Surrogate-model predictions

4H-SiC [P63mc], F_C-Sb_C complex; ML-predicted HSE06 (remark: shallow levels aren't counted); energy of the +2/+1 transition above the valence band top 2.27 eV
crystalline InGaZnO4, with Ga and Zn ordered in rows, P atom occupying an O site beside substitutional Hf on the Zn sublattice; surrogate HSE06 (remark: shallow levels aren't counted); (+3/+1) level measured from the valence band maximum 1.34 eV
zinc-blende InP, Be on In's site next to Si on P's site; ML-estimated HSE06 (remark: shallow levels aren't counted); location of ε(+2/+1) above the valence band edge 0.12 eV
HfZrO4 [Pc], In substituting for Hf next to Ca substituting for Zr, an ordered alloy; ML-predicted HSE06 (remark: shallow levels aren't counted); transition level above valence band (0/-1) 0.89 eV
bixbyite In2O3, substitutional N on the O sublattice next to Ti in place of one In atom; ML-predicted HSE06 (remark: shallow levels aren't counted); +3/+2 level, VBM-referenced 1.17 eV
cubic ZnTe, C on the Zn sublattice immediately neighbouring a single La atom replacing Zn; surrogate HSE06 (remark: shallow levels aren't counted); ε(+3/+1) above the valence band maximum 0.47 eV
diamond-cubic Ge [Fd-3m], complex of tellurium replacing a germanium atom and a copper interstitial; surrogate HSE06 (remark: shallow levels aren't counted); thermodynamic charge transition level (+3/+1) from the valence band 0.46 eV
monoclinic Ga2O3, B on Ga's site next to a vacancy of Ga; ML-estimated HSE06 (remark: shallow levels aren't counted); +1/-1 thermodynamic level (from VBM) 1.43 eV
zinc-blende GaP [F-43m], Si substituting for Ga beside substitutional F on the P sublattice; ML-HSE06 (remark: shallow levels aren't counted); +2/+1 level relative to the VBM 0.58 eV
diamond cubic Si, first-neighbour pair formed by an interstitial Cr atom and a single Se atom replacing Si; ML-predicted HSE06 (remark: shallow levels aren't counted); transition level above valence band (+1/0) 1.03 eV
α-Al2O3 [R-3c], Hf on Al's site next to Sr on Al's site; estimated HSE06 (remark: shallow levels aren't counted); transition level above valence band (+2/+1) 0.49 eV
orthorhombic Si2N2O, substitutional Hf on the Si sublattice paired with a H atom at an interstitial site; ML-predicted HSE06 (remark: shallow levels aren't counted); thermodynamic charge transition level (-1/-3) from the valence band 6.61 eV
ZrSiO4 [I41/amd], calcium at a silicon site next to a tantalum atom occupying a silicon site; surrogate HSE06 (remark: shallow levels aren't counted); ε(-2/-3) referenced to the valence band edge 6.09 eV
wurtzite GaN, vacancy on the N sublattice immediately neighbouring a vacancy left by a missing N atom; surrogate HSE06 (remark: shallow levels aren't counted); energy of the +1/0 transition above the valence band top 2.48 eV
cubic CeO2, Ti on the Ce site beside a Hf atom occupying a Ce site; estimated HSE06 (remark: shallow levels aren't counted); +1/0 level relative to the VBM 0.77 eV
monoclinic ZrO2 [P21/c], substitutional B on the Zr sublattice paired with S on the O site; ML-predicted HSE06 (remark: shallow levels aren't counted); transition level above valence band (+3/+1) 2.13 eV
rutile SnO2, extra Ni atom between lattice sites immediately neighbouring a vacancy left by a missing Sn atom; surrogate HSE06 (remark: shallow levels aren't counted); thermodynamic -1/-2 level above the valence band 2.2 eV
h-BN, first-neighbour pair formed by Sn on the B sublattice and C on the B sublattice; surrogate HSE06 (remark: shallow levels aren't counted); +2/0 thermodynamic level (from VBM) 2.32 eV
zinc-blende SiGe, complex of Bi substituting for Si and F replacing a Ge atom, an ordered alloy; ML-predicted HSE06 (remark: shallow levels aren't counted); thermodynamic +2/0 level above the valence band 0.5 eV
hexagonal La2O3, Ni at a site normally held by La paired with the P_O substitutional defect at nearest-neighbour distance; ML-HSE06 (remark: shallow levels aren't counted); E(+2/0) − E_VBM 2.78 eV
monoclinic HfO2, first-neighbour pair formed by substitutional Si on the Hf site and the C-on-Hf substitution; ML-predicted HSE06 (remark: shallow levels aren't counted); +3/+2 level, VBM-referenced 0.39 eV
zinc-blende GaAs, Br_As-Cl_As complex; ML-HSE06 (remark: shallow levels aren't counted); ε(+4/+2) − E_V 0.3 eV
zircon-type HfSiO4, F interstitial next to a Mn interstitial; ML-estimated HSE06 (remark: shallow levels aren't counted); +1/0 ionization level above the VBM 3.63 eV
wurtzite ZnO, substitutional In on the Zn site with Sb occupying one Zn site as its nearest neighbour; estimated HSE06 (remark: shallow levels aren't counted); transition level above valence band (+4/+3) 1.08 eV